Neural-network predictions for materials that may not exist (not first-principles results):

formula & space group & functional & long-wavelength birefringence \\
\hline
CsDyS2 & R-3m & ML-r2SCAN+rVV10 shifted to the HSE06 gap & 0.063 \\
Te2Cl & Pnma & ML-r2SCAN+rVV10 shifted to the HSE06 gap & 0.96 \\
LiScAs2O7 & C2, #5 & ML-r2SCAN shifted to the HSE06 gap & 0.031 \\
Cs6V2Te3Se2O3 & P-1, #2 & ML-r2SCAN+rVV10 shifted to the HSE06 gap & 0.32 \\
LaMg2O4 & C2/c, #15 & ML-r2SCAN shifted to the HSE06 gap & 0.115 \\
IrHg6I3 & R-3c, #167 & ML-r2SCAN+rVV10 shifted to the HSE06 gap & 0.241 \\
MnNaCrS4 & P2_1, #4 & ML-r2SCAN shifted to the HSE06 gap & 0.53 \\
Ca5As3H & P6_3/mcm, #193 & ML-r2SCAN+rVV10 shifted to the HSE06 gap & 0.090 \\
C16H18FeO10 & P-1 & ML-r2SCAN+rVV10 shifted to the HSE06 gap & 0.28 \\
CsCaZnCl5 & C2/c, #15 & ML-r2SCAN+rVV10 shifted to the HSE06 gap & 0.0186 \\
KSrCuCl4 & P2_1/m, #11 & ML-r2SCAN+rVV10 shifted to the HSE06 gap & 0.035 \\
Na4GeWO7 & C2 & ML-r2SCAN shifted to the HSE06 gap & 0.061 \\
K4MgBe3Sb4Te12 & P-1, #2 & ML-r2SCAN+rVV10 shifted to the HSE06 gap & 0.45 \\
Tl3CdBr2Cl3 & C2/m, #12 & ML-r2SCAN+rVV10 shifted to the HSE06 gap & 0.058 \\
RbBi3O4I2 & Amm2, #38 & ML-r2SCAN shifted to the HSE06 gap+SOC & 0.214 \\
RbLa2C6Te6N6Cl & P6_3/m, #176 & ML-r2SCAN shifted to the HSE06 gap & 0.34 \\
C24H38Sc8O8 & P-1 & ML-r2SCAN+rVV10 shifted to the HSE06 gap & 0.158 \\
Cs2NpAc2Se6 & C2/m, #12 & ML-r2SCAN+rVV10 shifted to the HSE06 gap & 0.130 \\
Mo16F16O3 & P-1, #2 & ML-r2SCAN+rVV10 shifted to the HSE06 gap & 0.51 \\
Rb2LaCeSe4 & P2/m, #10 & ML-r2SCAN+rVV10 shifted to the HSE06 gap & 0.092 \\
LaHS2 & P2_1/c, #14 & ML-r2SCAN shifted to the HSE06 gap & 0.080 \\
TiCr2GaW2O11 & Pc & ML-r2SCAN+U shifted to the HSE06 gap & 0.122 \\
Na2ZnB6O11 & C2/c & ML-r2SCAN shifted to the HSE06 gap & 0.057 \\
AgMo2PS10 & Pccn, #56 & ML-r2SCAN+rVV10 shifted to the HSE06 gap & 0.228 \\
vimsite (CaB2O2(OH)4) & - & ML-r2SCAN shifted to the HSE06 gap & 0.0234 \\
CsRbPa2Mo2O12 & P3_1, #144 & ML-r2SCAN shifted to the HSE06 gap & 0.031 \\
MgCr2O(PO4)2 & Pnma, #62 & ML-r2SCAN+U shifted to the HSE06 gap & 0.043 \\
Al2GeTe & I-42d, #122 & ML-r2SCAN+rVV10 shifted to the HSE06 gap & 0.0157 \\
Rb6CaBr8 & R-3, #148 & ML-r2SCAN+rVV10 shifted to the HSE06 gap & 0.0023 \\
Sr2Nb2O7 & P-1, #2 & ML-r2SCAN shifted to the HSE06 gap & 0.054 \\
C24H26Nb & P-1 & ML-r2SCAN+rVV10 shifted to the HSE06 gap & 0.187 \\
Hg3MoSe2F6 & P-1 & ML-r2SCAN+U shifted to the HSE06 gap & 0.261 \\